Within ML-r2SCAN+rVV10, Fm-3m Au(110) on I41/amd NbBO4(110) (remark: this method failed a lab check) is found to have an ideal work of separation (W_sep) of 0.63 J/m2. tetragonal Ga₂AsP (100) [zincblende (110)]/orthorhombic ScAlN₂ (010) [wurtzite (10-10)] was studied in ML-r2SCAN+rVV10 (remark: this method failed a lab check), where its ideal work of separation (W_sep) equals 1.58 J/m2. monoclinic Nb₂O₅ (100)/tetragonal AgGaSe₂ (101) was studied in ML-r2SCAN+rVV10 (remark: this method failed a lab check), where its ideal work of separation (W_sep) equals 0.49 J/m2. cubic BaNbO₃ (100)/TiO₂ (100) (P4₂/mnm) was studied in ML-r2SCAN+rVV10 (remark: this method failed a lab check), where its ideal work of separation (W_sep) equals 1.60 J/m2. Within ML-r2SCAN+rVV10, B2 HoHg (100)/orthorhombic InGaN₂ (100) [wurtzite (11-20)] (remark: this method failed a lab check) is found to have an ideal work of separation (W_sep) of 3.43 J/m2. Within ML-r2SCAN+rVV10, tetragonal Ba₂OTe (001)/tetragonal Zr₃GeO₈ (001) (remark: this method failed a lab check) is found to have an ideal work of separation (W_sep) of 0.60 J/m2. cubic NaF (100)/cubic Xe (111) was studied in ML-r2SCAN+rVV10 (remark: this method failed a lab check), where its ideal work of separation (W_sep) equals 0.12 J/m2. Within ML-r2SCAN+rVV10, orthorhombic PtGe (001)/TiSi₂ (001) (Fddd) (remark: this method failed a lab check) is found to have an ideal work of separation (W_sep) of 2.50 J/m2. cubic Ba₃SnO (100)/monoclinic CuAl (112̄) was studied in ML-r2SCAN+rVV10 (remark: this method failed a lab check), where its ideal work of separation (W_sep) equals 1.70 J/m2. Within ML-r2SCAN+rVV10, monoclinic Y₂Si₂O₇ (110)/anosovite-type Ta₃N₅ (001) (remark: this method failed a lab check) is found to have an ideal work of separation (W_sep) of 1.82 J/m2. Within ML-r2SCAN+rVV10, P4/nmm ZrSiSe(001) on R-3m LiPb(11-20), fit 3 (remark: this method failed a lab check) is found to have an ideal work of separation (W_sep) of 0.57 J/m2. cubic RbF (100)/tetragonal SnO (001) was studied in ML-r2SCAN+rVV10 (remark: this method failed a lab check), where its ideal work of separation (W_sep) equals 0.17 J/m2. Within ML-r2SCAN+rVV10, tetragonal LiOH (001)/C-type Lu₂O₃ (110) (remark: this method failed a lab check) is found to have an ideal work of separation (W_sep) of 0.99 J/m2. trigonal AgScSe₂ (101̄0)/tetragonal SrCu₂O₂ (101), lattice match 2 was studied in ML-r2SCAN+rVV10 (remark: this method failed a lab check), where its ideal work of separation (W_sep) equals 1.02 J/m2. C-type Dy₂O₃ (110)/tetragonal K₂HgO₂ (110) was studied in ML-r2SCAN+rVV10 (remark: this method failed a lab check), where its ideal work of separation (W_sep) equals 0.95 J/m2. Within ML-r2SCAN+rVV10, antifluorite Na₂Te (110)/trigonal Ag₂BaS₂ (101̄1) (remark: this method failed a lab check) is found to have an ideal work of separation (W_sep) of 0.54 J/m2. bcc Cr (110)/cubic Si (100) was studied in ML-r2SCAN+rVV10 (remark: this method failed a lab check), where its ideal work of separation (W_sep) equals 3.53 J/m2. Within ML-r2SCAN+rVV10, cubic ScAl₃ (100)/cubic Rb₂PbCl₆ (100) (remark: this method failed a lab check) is found to have an ideal work of separation (W_sep) of 0.94 J/m2. L21 Co₂FeGa (111)/orthorhombic La₃TaO₇ (100) was studied in ML-r2SCAN+rVV10 (remark: this method failed a lab check), where its ideal work of separation (W_sep) equals 1.66 J/m2. tetragonal HfSiS (001)/monoclinic BiSe₂ (100) was studied in ML-r2SCAN+rVV10 (remark: this method failed a lab check), where its ideal work of separation (W_sep) equals 0.41 J/m2. Within ML-r2SCAN+rVV10, cubic LaSb (100)/trigonal Te (101̄0) (remark: this method failed a lab check) is found to have an ideal work of separation (W_sep) of 0.64 J/m2. Within ML-r2SCAN+rVV10, D03-ordered Fe₃Al (100)/rutile-type IrO₂ (110) (remark: this method failed a lab check) is found to have an ideal work of separation (W_sep) of 3.81 J/m2. Within ML-r2SCAN+rVV10, face-centered cubic Ag (100)/cubic BaS (100) (remark: this method failed a lab check) is found to have an ideal work of separation (W_sep) of 0.74 J/m2. Within ML-r2SCAN+rVV10, Fm-3m Mg2Si(111) on C2/m Ni3Sn4(100) (remark: this method failed a lab check) is found to have an ideal work of separation (W_sep) of 2.14 J/m2. P63/mmc InGaO3(0001) on I-4 Ni3P(110) was studied in ML-r2SCAN+rVV10 (remark: this method failed a lab check), where its ideal work of separation (W_sep) equals 1.40 J/m2. Within ML-r2SCAN+rVV10, Fm-3m TaN(100) on Immm CsO(011) (remark: this method failed a lab check) is found to have an ideal work of separation (W_sep) of 0.31 J/m2. tetragonal Si₃Ge (110) [diamond structure (100)]/cubic NaCl (100) was studied in ML-r2SCAN+rVV10 (remark: this method failed a lab check), where its ideal work of separation (W_sep) equals 0.29 J/m2. rhombohedral Tl₂O (0001)/tetragonal Rb₂CaH₄ (001) was studied in ML-r2SCAN+rVV10 (remark: this method failed a lab check), where its ideal work of separation (W_sep) equals 0.19 J/m2. Within ML-r2SCAN+rVV10, hexagonal Dy (101̄1)/cubic SrO (100) (remark: this method failed a lab check) is found to have an ideal work of separation (W_sep) of 1.13 J/m2. cubic TiN (100)/monoclinic Cu₂SiS₃ (010) was studied in ML-r2SCAN+rVV10 (remark: this method failed a lab check), where its ideal work of separation (W_sep) equals 0.96 J/m2. Within ML-r2SCAN+rVV10, P42/mnm IrO2(101) on Pnnm NiSb2(101) (remark: this method failed a lab check) is found to have an ideal work of separation (W_sep) of 1.51 J/m2. Within ML-r2SCAN+rVV10, monoclinic ZrSe₃ (001)/hexagonal YSF (0001) (remark: this method failed a lab check) is found to have an ideal work of separation (W_sep) of 0.25 J/m2.